## YNi4Zn [Immm, no. 71]
ML-r²SCAN results
enthalpy of formation: -0.32 eV per atom

## LuScN2 [R-3m]
ML-HSE results
ε_∞: 8.6

## Na4Li2Ti2O7 [P-1, no. 2]
ML-r²SCAN results
high-frequency dielectric constant ε_∞ (r2SCAN): 2.98

## Pb(111)/LaInO3(001) interface
ML-r2SCAN+rVV10 with HSE06 band edges results
n-type barrier height: 1.46 eV

## BiSc2O5 [Immm]
ML-r2SCAN+rVV10 results
estimated energy band gap: 0.00 eV

## Ag6GeO4(SO4) [I41/amd]
ML-GW (G₀W₀@HSE06) results
estimated energy band gap: 1.44 eV

## Ta4Ag6SnSb [R3m, no. 160]
ML-r²SCAN results
enthalpy of formation: 0.12 eV per atom

## Fm-3m Cs2SnCl6(100) on I4/mmm Bi2O2Te(112)
ML-r2SCAN+rVV10 with HSE06 band edges results
valence band lineup (film measured from the substrate): -2.78 eV

## ZrNbO4 [C2/m, no. 12], at 300 K
ML-r2SCAN+U results
lattice thermal conductivity κ_pure of isotopically pure material: 8.6 W/(m·K)

## Pd4AgCd3(001) surface [P4/mmm, no. 123]
ML-r²SCAN results
surface formation energy: 1.26 J m-2

## CaBeGe2O6 [C2/c, no. 15], V(O)^0, O-rich
ML-r²SCAN results
ΔE_f: 3.54 eV

## ZnSe(001)–V4As3 interface
ML-r²SCAN results
interface energy per unit area: 1.02 J m-2